Formula, Method, Remark, Mass density ρ_m [g/cm3]
amorphous Zr52Ta24Al24 oxide, ML-r2SCAN+rVV10, a learned potential made the glass, 5.8